Estimated by a model fitted to DFT

We ran ML-estimated HSE on the hafnium–vacancy complex (Hf_Cd–V_Te) in CdTe (cadmium telluride) and found that its E_bind for Hf_Cd^{0} + V_Te^{0} -> (Hf_Cd-V_Te)^{0} (energy cost of separating the pair) is 0.56 eV.
We ran ML-predicted HSE on Sn on Ge's site next to Sn on Ge's site in α-quartz GeO2 (P3121) and found that its E_bind for Sn_Ge^{0} + Sn_Ge^{+1} -> (Sn_Ge-Sn_Ge)^{+1} (energy cost of separating the pair) is 0.14 eV.